Rough figures, taken from calculations and perturbed at random

With approximate HSE06, we obtain for B on Si's site next to P on Si's site in HfSiO4 (space group I41/amd) (remark: some electrons of B_Si–P_Si(-4) may be the host's own; B_Si–P_Si(-4) may not be converged; some electrons of P_Si(-5) may be the host's own; P_Si(-5) may not be converged) a binding energy for E_F pinned at the conduction band's bottom of -0.88 eV.

Calculations on the Ag-on-Zn substitution next to one Mg atom in place of a host Zn atom in wurtzite ZnO (space group P63mc) with approximate HSE06 yield a binding energy of the pair in charge state 0 of -0.18 eV.

With approximate r2SCAN, we obtain for migration of interstitial C in GaP (space group F-43m) (zinc-blende, charge +2) a migration barrier (in all three dimensions) of 1.61 eV.

With approximate HSE06, we obtain for Ti at a site normally held by Al paired with Zn occupying one Al site at nearest-neighbour distance in α-Al2O3 a binding energy for E_F pinned at the valence band's top of -0.28 eV.

Calculations on an interstitial H atom immediately neighbouring a single F interstitial in α-quartz SiO2 (space group P3221) with approximate HSE06 yield a thermodynamic charge transition level (0/-2) from the valence band of 6.73 eV.

Calculations on a nearest-neighbor pair of an O_i interstitial and Al on the Si site in diamond cubic Si with approximate HSE06 yield a binding energy of the pair in charge state +1 of 0.9 eV.

With approximate HSE06, we obtain for Al replacing a La atom paired with a Zr_La substitution in hexagonal La2O3 an association energy for Al_La(0) + Zr_La(+1) → Al_La–Zr_La(+1) of 0.33 eV.

Calculations on S substituting for C next to the P_C substitutional defect in 4H-SiC with approximate HSE06 yield a binding energy, neutral complex from neutral partners of -0.5 eV.

Calculations on B on N's site next to O on N's site in h-BN (space group P63/mmc) with approximate HSE06 yield a binding energy with pair and constituents neutral of 2.67 eV.

With approximate HSE06, we obtain for La replacing a Zr atom next to Ti replacing a Hf atom in HfZrO4 (space group Pc) (an ordered alloy) a fixed-charge binding energy for La_Zr(-1) + Ti_Hf(-1) → La_Zr–Ti_Hf(-2) of -0.11 eV.

Calculations on the nearest-neighbour pair of the Mg_Si substitutional defect and one Ge atom in place of a host Si atom in β-Si3N4 with approximate HSE06 (remark: Ge_Si–Mg_Si(-4) has rearranged away from the named sites; some electrons of Ge_Si–Mg_Si(-4) may be the host's own; Ge_Si–Mg_Si(-4) may not be converged) yield a binding energy (positive if they attract) (Fermi level at the conduction band's bottom) of -0.86 eV.

With approximate HSE06, we obtain for Zr at a Sc site beside Si in place of one Sc atom in bixbyite Sc2O3 a binding energy of the complex formed via Si_Sc(-1) + Zr_Sc(+1) → Si_Sc–Zr_Sc(0) of 0.28 eV.

With approximate r2SCAN, we obtain for Ag_i in the +2 charge state in SnO2 (space group P42/mnm) (rutile, unpaired electrons: 1) a rate-limiting migration barrier (along [0 0 1]) of 0.41 eV.

Calculations on a vacant As site in cubic GaAs with approximate HSE06 (remark: v_As can rearrange into a lower defect) yield a ε(+3/+1) referenced to the valence band edge of -0.23 eV.

Calculations on a nearest-neighbor pair of an extra, interstitial H atom and Ag in place of one Cd atom in zinc-blende CdTe with approximate HSE06 yield a binding energy (positive if they attract) (Fermi level at the conduction band's bottom) of 0.12 eV.

With approximate r2SCAN, we obtain for N_O bound to a nearest-neighbour O vacancy [+1] in MgO (space group Fm-3m) (rock-salt) a rate-limiting migration barrier (in all three dimensions) of 2.31 eV.

With approximate HSE06, we obtain for O in place of one S atom beside C at a S site in bulk 2H-MoS2 (remark: C_S–O_S(0) has its parts in two layers) a Fermi-level-dependent binding energy at the valence band's top of -0.18 eV.

Calculations on the first-neighbour pair formed by a vacancy left by a missing Hf atom and one F atom in place of a host O atom in monoclinic HfO2 with approximate HSE06 (remark: the host may rearrange around F_O–v_Hf(+2); a lower state of F_O–v_Hf(+2) may be missing; v_Hf(+1) can rearrange into a lower defect; the host may rearrange around v_Hf(+1); a lower state of v_Hf(+1) may be missing) yield a binding energy of the complex formed via F_O(+1) + v_Hf(+1) → F_O–v_Hf(+2) of -0.26 eV.

With approximate HSE06, we obtain for substitutional fluorine on the oxygen sublattice next to nitrogen on the oxygen site in zircon, ZrSiO4 a +1/0 level below the conduction band minimum of 4.39 eV.

With approximate HSE06, we obtain for Cl on S's site next to Re on W's site in bulk 2H-WS2 a transition level above valence band (+1/0) of 0.67 eV.

With approximate r2SCAN, we obtain for potassium migration by the interstitial mechanism in Ge (space group Fd-3m) (diamond-cubic, charge +1) a migration energy (in all three dimensions) of 1.83 eV.

With approximate HSE06, we obtain for Mg on Ga's site next to Mg on Ga's site in alpha-GaN a -1/-2 level below the conduction band minimum of 2.62 eV.

With approximate HSE06, we obtain for the Ca_Al-V_Al complex in w-AlN (remark: the host may rearrange around Ca_Al–v_Al(-1); Ca_Al–v_Al can rearrange into a lower defect) a transition level above valence band (-1/-2) of 2.51 eV.

Calculations on the nearest-neighbour pair of the La vacancy and a single N atom replacing O in rhombohedral LaAlO3 with approximate HSE06 yield a ε(+3/+2) above the valence band maximum of 0.62 eV.